Surrogate-model predictions

{"formula": "CrSb(10-10) (P63/mmc)/LaCu2(10-11) (P6/mmm) junction", "xc": "ML-predicted r²SCAN+rVV10", "work of separation [J/m²]": 1.88}
{"formula": "Ru2B3(10-12) (P63/mmc)/WP2(010) (Cmc21) junction", "xc": "ML-predicted r²SCAN+rVV10", "work of separation [J/m²]": 2.59}
{"formula": "SrHg(100) (Pm-3m)/Ti(0001) (P63/mmc) junction", "xc": "ML-predicted r²SCAN+rVV10", "work of separation [J/m²]": 2.47}
{"formula": "P21/c HfO2(11-1) on Fm-3m SrTe(100)", "xc": "ML-predicted r²SCAN+rVV10", "work of separation [J/m²]": 0.64}
{"formula": "Ibam Ti6Ge5(110) on C2/c Pd5B2(201)", "xc": "ML-predicted r²SCAN+rVV10", "work of separation [J/m²]": 3.33}
{"formula": "NiSi(001) (Pnma)/Sr4P2O(001) (I4/mmm) junction", "xc": "ML-predicted r²SCAN+rVV10", "remark": "this method failed a lab check: work of separation", "work of separation [J/m²]": 1.46}
{"formula": "AuSn4(110) (Ccce)/CdCl2(0001) (R-3m) junction", "xc": "ML-predicted r²SCAN+rVV10", "remark": "this method failed a lab check: work of separation", "work of separation [J/m²]": 0.19}
{"formula": "P-6m2 NbN(10-10) on Fm-3m NiO(100)", "xc": "ML-predicted r²SCAN+rVV10", "remark": "this method failed a lab check: work of separation", "work of separation [J/m²]": 2.49}
{"formula": "Nb5Se4(110) (I4/m)/HfO2(001) (P42/nmc) junction", "xc": "ML-predicted r²SCAN+rVV10", "remark": "this method failed a lab check: work of separation", "work of separation [J/m²]": 1.13}
{"formula": "Ti6Ge5(010) (Ibam)/LuIr2(100) (Fd-3m) junction", "xc": "ML-predicted r²SCAN+rVV10", "work of separation [J/m²]": 3.78}
{"formula": "CoGa(110) (Pm-3m)/SnTe(110) (Fm-3m) junction", "xc": "ML-predicted r²SCAN+rVV10", "remark": "this method failed a lab check: work of separation", "work of separation [J/m²]": 0.99}
{"formula": "RuAl(110) on La-ended La2SiO5(010) (X1 oxyorthosilicate structure)", "xc": "ML-predicted r²SCAN+rVV10", "remark": "this method failed a lab check: a work of adhesion's change between two substrates", "work of separation [J/m²]": 1.19}
{"formula": "ThIr5(11-21) (P6/mmm)/P(010) (Cmce) junction", "xc": "ML-predicted r²SCAN+rVV10", "remark": "this method failed a lab check: work of separation", "work of separation [J/m²]": 2.67}
{"formula": "HfW2(111) (Fd-3m)/SrMg2Sb2(0001) (P-3m1) junction", "xc": "ML-predicted r²SCAN+rVV10", "remark": "this method failed a lab check: work of separation", "work of separation [J/m²]": 2.69}
{"formula": "Immm K2PtS2(011) on P212121 BaSiO3(001)", "xc": "ML-predicted r²SCAN+rVV10", "work of separation [J/m²]": 0.7}
{"formula": "Hf(0001)/spinel-type ZnGa2O4(001) interface", "xc": "ML-predicted r²SCAN+rVV10", "remark": "this method failed a lab check: a work of adhesion's change between two substrates", "work of separation [J/m²]": 3.17}
{"formula": "Cu6Sn5(001) (C2/c)/C(0001) (P63/mmc) junction", "xc": "ML-predicted r²SCAN+rVV10", "work of separation [J/m²]": 0.37}
{"formula": "ScGe(001) (Cmcm)/Na(110) (Im-3m) junction", "xc": "ML-predicted r²SCAN+rVV10", "work of separation [J/m²]": 0.81}
{"formula": "CaSnO3(100) (Pnma)/TmOI(001) (P4/nmm) junction", "xc": "ML-predicted r²SCAN+rVV10", "work of separation [J/m²]": 0.28}
{"formula": "Li(100) (Im-3m)/Ni3Si(111) (Pm-3m) junction", "xc": "ML-predicted r²SCAN+rVV10", "work of separation [J/m²]": 2.11}
{"formula": "Pt3Si(11-1) (C2/m)/ZrS2(0001) (P-3m1) junction", "xc": "ML-predicted r²SCAN+rVV10", "remark": "this method failed a lab check: work of separation", "work of separation [J/m²]": 0.91}
{"formula": "YGe(010) (Cmcm)/TaN(10-10) (P-6m2) junction", "xc": "ML-predicted r²SCAN+rVV10", "work of separation [J/m²]": 2.19}
{"formula": "P42/mnm CoGa3(111) on I4/mcm KInTe2(100)", "xc": "ML-predicted r²SCAN+rVV10", "remark": "this method failed a lab check: work of separation", "work of separation [J/m²]": 0.69}
{"formula": "Cu(001)/rock salt-type NaCl(110) interface", "xc": "ML-predicted r²SCAN+rVV10", "remark": "this method failed a lab check: a work of adhesion's change between two substrates", "work of separation [J/m²]": 0.59}